Estimated by a model fitted to DFT

| Compound | Symmetry | System | Theory | Remark | Result |
|---|---|---|---|---|---|
| GaN | - | defect pair of substitutional Mo on the Ga site and an interstitial Li atom | surrogate HSE06 hybrid DFT | - | binding energy (positive if bound) for Mo_{Ga}[+1] + Li_{i}[+1] -> (Mo_{Ga}-Li_{i})[+2] -0.29 eV |
| Al2O3 | C2/m | Ge migration by the interstitial mechanism, θ-phase, charge -2 | estimated r2SCAN meta-GGA | - | migration barrier 0.68 eV |
| 4H-SiC | - | defect pair of substitutional Ga on the C site and an interstitial Mn atom | ML-estimated HSE06 hybrid DFT | shallow levels aren't counted | charge-state transition level (-1/0) under the CBM 0.33 eV |
| monoclinic HfO2 | P21/c, No. 14 | defect pair of an interstitial Cu atom and an interstitial N atom | estimated HSE06 hybrid DFT | shallow levels aren't counted | charge-state transition level (-4/-2) under the CBM 0.19 eV |